Surrogate-model predictions for materials that may not exist (not calculations):

Task: estimate the ML-r2SCAN+rVV10 result for ML PtTe<sub>2</sub> in contact with Hf(10-10).
Answer: unrelaxed work of adhesion 3.0 J m⁻²

Task: estimate the ML-r2SCAN meta-GGA result for a neutral missing Mn atom (VMn) in Mg<sub>2</sub>MnCu [Pmmm] (Mn-rich regime).
Answer: formation energy 0.7 eV

Q: What does ML-r2SCAN meta-GGA give for a neutral missing Na atom (VNa) in Np<sub>2</sub>NaO<sub>6</sub> [Fd-3m] (Na-rich regime)?
A: The formation energy is 4.1 eV.

Q: What does ML-r2SCAN meta-GGA give for the (0 0 1) NiSrC surface [P4<sub>2</sub>/mmc]?
A: The E<sub>vac</sub> − E<sub>F</sub> is 2.0 eV.

Task: estimate the ML-r2SCAN+rVV10 result for (Y<sub>2</sub>O<sub>3</sub>)<sub>0.802</sub>(GeO<sub>2</sub>)<sub>0.198</sub> glass (remark: a learned potential made the glass).
Answer: material density 5.1 g/cm³

Q: What does ML-r2SCAN meta-GGA give for Li3FeSi2O7 [P21]?
A: The predicted VBM–CBM gap is 2.5 eV.

Task: estimate the ML-r2SCAN+rVV10 result for Sb(0001) on RhSi(001) (FeSi structure) (remark: this method failed a lab check).
Answer: ideal work of separation 1.0 J m⁻²

Q: What does ML-r2SCAN+rVV10 give for the (01-14) K<sub>8</sub>CsBr surface [P3m1]?
A: The E<sub>vac</sub> − E<sub>F</sub> is 2.2 eV.

Q: What does ML-r2SCAN+rVV10 give for the cubic CdS(110)/wurtz-stannite Cu<sub>2</sub>ZnSiS<sub>4</sub>(110) interface (remark: this method failed a lab check)?
A: The ideal work of separation is 0.5 J m⁻².

Q: What does ML-r2SCAN meta-GGA give for the (0001) ZrTa<sub>12</sub>CuSiW surface [P-3m1]?
A: The meta-GGA (r2SCAN) adsorption energy for *H is -1.0 eV.

Q: What does ML-r2SCAN meta-GGA give for Co<sub>2</sub>PbK<sub>2</sub>O<sub>6</sub> [Cmcm]?
A: The ion-clamped dielectric constant (r²SCAN) is 4.6.

Q: What does ML-r2SCAN meta-GGA give for the (1 1 0) ZnCo<sub>5</sub> surface [C2/m]?
A: The E<sub>vac</sub> − E<sub>F</sub> is 4.5 eV.

Task: estimate the ML-r2SCAN meta-GGA result for a-SiO<sub>2</sub>/(La,Tb)O<sub>x</sub>/a-HfO<sub>2</sub> (La:Tb = 50:50 in the interlayer) (remark: a learned potential made the glass; this method failed a lab check; the HfO2 is largely crystalline).
Answer: V<sub>t</sub> shift -0.54 V

Q: What does ML-r2SCAN with HSE06 band edges give for LaSi on top of c-BN(001) (remark: this method failed a lab check)?
A: The Schottky barrier to the conduction band is 3.3 eV.

Q: What does ML-r2SCAN, quasi-harmonic to first order give for Ga<sub>2</sub>Ni<sub>2</sub>Ge [P6<sub>3</sub>/mmc]?
A: The direction-averaged linear expansion coefficient α<sub>L</sub>(300 K) computed with the r2SCAN functional is 13 ppm/°C.

Task: estimate the ML-r2SCAN with HSE06's shift result for (SiO<sub>2</sub>)<sub>0.895</sub>(Nb<sub>2</sub>O<sub>5</sub>)<sub>0.105</sub> glass (remark: a learned potential made the glass; this method failed a lab check).
Answer: predicted Tauc-plot optical bandgap 5.0 eV

Q: What does ML-r2SCAN meta-GGA give for the HfO<sub>2</sub>–OsTi interface, with 4.5 interfacial O atoms per nm² (remark: a learned potential made the glass)?
A: The unrelaxed W<sub>sep</sub> is 3.9 J m⁻².

Q: What does ML-r2SCAN meta-GGA give for a neutral missing Ga atom (VGa) in Al<sub>2</sub>GaLa [Cmcm] (Ga-rich regime)?
A: The formation energy is 1.5 eV.

Q: What does ML-r2SCAN+rVV10 with HSE06 band edges give for a trigonal Ta<sub>2</sub>C(01-11) contact on tetragonal YPO<sub>4</sub>(110) (remark: this method failed a lab check)?
A: The Schottky barrier to the conduction band is 2.8 eV.

Q: What does ML-r2SCAN meta-GGA give for O in the Rh matrix (T = 700 K)?
A: The ΔG<sub>seg</sub> (bulk → GB) is -1.2 eV.

Q: What does ML-r2SCAN+rVV10 give for Cs<sub>2</sub>SHI [P2<sub>1</sub>/m]?
A: The modulus of rigidity (G) is 5 GPa.

Task: estimate the ML-r2SCAN+rVV10 result for Pt(111)/TaN(10−11) (ε-TaN structure) (remark: this method failed a lab check).
Answer: ideal work of separation 4.0 J m⁻²

Q: What does ML-r2SCAN+rVV10 give for the (0 0 1) Cu<sub>3</sub>Ga<sub>2</sub>InZr<sub>3</sub>S<sub>9</sub> surface [P-42m]?
A: The ionisation energy is 5.0 eV.

Task: estimate the ML-r2SCAN meta-GGA result for Nb<sub>2</sub>Ta<sub>2</sub>SrO<sub>6</sub> [R-3m].
Answer: K<sub>0</sub> 201 GPa

Q: What does ML-r2SCAN meta-GGA give for CoTeS<sub>2</sub> [C2/m]?
A: The formation energy is -0.2 eV per atom.

Task: estimate the ML-r2SCAN meta-GGA result for Ir<sub>8</sub>Zn<sub>8</sub>Sc<sub>6</sub>P<sub>7</sub> [Fm-3m].
Answer: modulus of rigidity (G) 66 GPa

Q: What does ML-r2SCAN meta-GGA give for NiRuS<sub>3</sub>O<sub>12</sub> [R3c]?
A: The electron effective mass is 14 mₑ.

Task: estimate the ML-r2SCAN meta-GGA result for LaScS3 [Pnma].
Answer: static dielectric constant 22

Q: What does ML-r2SCAN meta-GGA give for the (1 1 0) Pd<sub>2</sub>Ni<sub>5</sub> surface [C2/c]?
A: The E<sub>vac</sub> − E<sub>F</sub> is 4.6 eV.

Task: estimate the ML-r2SCAN+rVV10 result for Ga<sub>4</sub>MgCa<sub>6</sub>As<sub>10</sub> [P2<sub>1</sub>/c].
Answer: orientation-averaged linear expansion coefficient α(300 K) 13 ppm/°C

Q: What does ML-r2SCAN with HSE06 band edges give for In on the Al site (InAl) in ordered In<sub>0.25</sub>Al<sub>1.75</sub>O<sub>3</sub> [P-1] (under the most favorable growth conditions for the defect) (remark: further charges may be stable)?
A: The formation energy for E<sub>F</sub> in the middle of the band gap is 0.7 eV.

Task: estimate the ML-r2SCAN meta-GGA result for (ZnO)<sub>0.667</sub>(In<sub>2</sub>O<sub>3</sub>)<sub>0.13</sub>(SnO<sub>2</sub>)<sub>0.203</sub> glass (remark: a learned potential made the glass).
Answer: static relative permittivity ε<sub>r</sub> 15